Estimated by a model fitted to DFT

[ML-estimated DFT-HSE06] diamond cubic silicon, N–Be defect pair (N_i–Be_i): binding energy of the complex for neutral defects (energy cost of separating the pair) = 1.74 eV
[ML-predicted DFT-HSE06] zinc-blende cadmium telluride, Zr–Se defect pair (Zr_Cd–Se_Te): binding energy of the complex for (Se_Te–Zr_Cd)⁰ from Se_Te⁰ + Zr_Cd⁰ (energy cost of separating the pair) = 0.25 eV
[ML-predicted DFT-HSE06] 2H-tungsten diselenide, Re–Br defect pair (Re_W–Br_Se): binding energy of the complex for EF = Ev + Eg/2 (energy cost of separating the pair) = -0.34 eV
[ML-estimated DFT-HSE06] α-quartz silica (space group P3_221, No. 154), O–B defect pair (O_i–B_Si): binding energy of the complex for (B_Si–O_i)⁻ from B_Si⁻ + O_i⁰ (energy cost of separating the pair) = 0.64 eV
[surrogate DFT-HSE06] wurtzite GaN (space group P63mc), Fe on Ga's site next to interstitial Ga: binding energy of the complex for (Fe_Ga–Ga_i)³⁺ from Fe_Ga⁰ + Ga_i³⁺ (energy cost of separating the pair) = 1.03 eV
[ML-estimated DFT-HSE06] ZB indium phosphide, Ni–Se defect pair (Ni_i–Se_P): binding energy of the complex for n-type limit, EF = Ec (energy cost of separating the pair) = 0.01 eV
[ML-estimated DFT-HSE06] 4H-silicon carbide, O–Mg defect pair (O_C–Mg_C): binding energy of the complex for n-type limit, EF = Ec (energy cost of separating the pair) = 1.45 eV
[surrogate DFT-HSE06] corundum (alumina), Cu–Lu defect pair (Cu_i–Lu_Al): binding energy of the complex for (Lu_Al–Cu_i)²⁺ from Lu_Al⁰ + Cu_i²⁺ (energy cost of separating the pair) = 0.19 eV
[ML-DFT-HSE06] IGZO (InGaZnO4) (space group P2/m, No. 10), Y–Li defect pair (Y_Zn–Li_Ga), long-range-ordered alloy: binding energy of the complex for (Li_Ga–Y_Zn)⁺ from Li_Ga⁰ + Y_Zn⁺ (energy cost of separating the pair) = 0.35 eV
[ML-estimated DFT-HSE06] HfO2 (space group Pca21), Sc on Hf's site next to interstitial Li: binding energy of the complex for neutral defects (energy cost of separating the pair) = 5.35 eV
[ML-predicted DFT-HSE06] tetragonal strontium titanate (space group I4/mcm, No. 140), C–Al defect pair (C_O–Al_Ti): binding energy of the complex for (Al_Ti–C_O)⁻ from Al_Ti⁻ + C_O⁰ (energy cost of separating the pair) = 0.14 eV
[ML-predicted DFT-HSE06] diamond-cubic Ge (space group Fd-3m), F on Ge's site next to In on Ge's site: binding energy of the complex for (F_Ge–In_Ge)⁰ from F_Ge⁺ + In_Ge⁻ (energy cost of separating the pair) = 1.52 eV